1. Be2Ge (space group Fm-3m): ML-r2SCAN meta-GGA estimated bandgap volume deformation potential αV 0.14 eV
2. Ca4Pt2Al3 (space group C2/m): ML-r2SCAN meta-GGA ρ × λ (worst axis) 33.6 ×10⁻¹⁶ Ω m²
3. CsSbHF3 (space group I-42m): ML-r2SCAN meta-GGA hole Fröhlich coupling constant 8.8
4. Fe3Ni3Ga8 (space group Cm): ML-GGA-PBEsol electronic DOS g(EF) 0.451 per eV per atom
5. LiB(AsO4)(OH) (space group Amm2): ML-r²SCAN+U and HSE06 band center of the strongest IR absorption 1580 cm⁻¹
6. Tb5CoAu2 (space group Pbam): ML-r2SCAN meta-GGA electronic DOS g(EF) 0.78 per eV per atom
7. RbNaMo3O10 (space group Pnma): ML-r²SCAN shifted to the HSE06 gap direct contribution to the absorption coefficient at 589 nm 0.0 per μm
8. TaB2 (tantalum diboride) (space group I4_1/amd): ML-r2SCAN meta-GGA ε2 at 633 nm 16.8
9. Zr3O3N2 (space group Cmc2_1): ML-r2SCAN meta-GGA max. energy harvesting FoM 0.52 GPa
10. Mn2BiPt3In4 (space group P-4m2): ML-r2SCAN meta-GGA imaginary part of the interband dielectric function at 0.5 eV 73
11. NaCo3Zr2O9 (space group P6_3/mmc): ML-r²SCAN shifted to the HSE06 gap RI at 589 nm (along c) 2.19
12. SbTeMo5Se (space group P4/mmm): ML-r2SCAN meta-GGA estimated band gap with SOC 0.00 eV